These calculated values have been blurred a little, so none is exact.

In this work, the lowest energy found at a separation of 3.85 Å relative to the nearest-neighbor pair (charge state +1) for Y_Al–Hf_Al in corundum (Al2O3) at the approximate r2SCAN level is 0.31 eV.
Note on P_Si–Al_Si in Si2N2O (Cmc2_1): association energy (energy released on pairing) for (Al_Si-P_Si)• from Al_Si× + P_Si• with approximate r2SCAN is 0.5 eV.
With the approximate HSE06 functional, the (+/0) donor level above the valence band for Ga on In's site next to Zn on In's site in bixbyite In2O3 (Ia-3) (remark: the host may rearrange around Ga_In–Zn_In(+1)) works out to about 0.5 eV.
For the ΔE_seg (bulk Si → interface) for the Si/Si0.75Ge0.25(001) heterostructure with B replacing an interfacial Ge or Si atom (1.66×10¹⁴ atoms/cm²) (remark: the alloy is an ordered stand-in), the approximate r2SCAN value is -0.08 eV.
Property: highest saddle-point energy for solute jumps; system: Sn migration by the vacancy mechanism in La2O3 (P-3m1, hexagonal, on La's site, paired with a vacancy of La, charge -2); approximate HSE06 value: 1.17 eV.
Modelling Tl in place of Ge or Si at the interface of Si on Si0.75Ge0.25(001) (1.66×10¹⁴ per cm²) (remark: the alloy is an ordered stand-in) with approximate r2SCAN, one finds that the partitioning energy (bulk Si minus bulk Si0.75Ge0.25) is about 0.1 eV.
The approximate r2SCAN+rVV10 with HSE06 band edges prediction for the conduction band discontinuity ΔEc (positive if higher in La2Si2O7) of monoclinic lanthanum disilicate (011) on cubic SiGe(110) is about 3.99 eV.
